These calculated values have been blurred a little, so none is exact

formula & space group & case & functional & remark & result \\
\hline
anatase TiO2 & - & Mg on Ti's site next to interstitial H & approximate HSE06 & the host may rearrange around Mg_Ti–H_i(+2); the host may rearrange around Mg_Ti(+1) & fixed-charge binding energy (q = +2) 0.34 eV \\
C & Fd-3m & Si-on-C substitution adjacent to B on the C sublattice & approximate HSE06 & - & pair binding energy at total charge -1 -1.35 eV \\
monoclinic HfO2 & - & Lu replacing a Hf atom next to a Si atom occupying a Hf site & approximate HSE06 & - & binding energy of the complex formed via Lu_Hf(-1) + Si_Hf(0) → Lu_Hf–Si_Hf(-1) 0.56 eV \\
wurtzite GaN & P63mc & Fe on Ga's site next to Zn on Ga's site & approximate HSE06 & - & binding energy of the complex formed via Fe_Ga(0) + Zn_Ga(0) → Fe_Ga–Zn_Ga(0) 0.1 eV \\